Estimates for ideal, clean interfaces

When C15 NdMg2 (111) covered by cubic NdB6 (111) is calculated with surrogate r2SCAN+rVV10, the ideal work of separation is 2.19 J m⁻².